Estimated by a model fitted to DFT

film of cubic LaCd(110) on monoclinic Sr₂Ru₃O₁₀(10-1) by ML-predicted r2SCAN+rVV10 -> work of separation per unit area 4.8 J/m^2
Pm-3m Sr3SnO(110) on Pm-3m YbIn(110) by ML-predicted r2SCAN+rVV10 -> work of separation per unit area 1.1 J/m^2
ZrN(110) covered by Ca(111) by ML-predicted r2SCAN+rVV10 (remark: this method has passed no lab check, and failed one on pairs that react) -> interface separation energy 2.4 J/m^2
film of tetragonal TiSb₂(112) on orthorhombic SnWO₄(010) by ML-predicted r2SCAN+rVV10 (remark: this method failed a lab check: work of separation) -> work of separation per unit area 0.6 J/m^2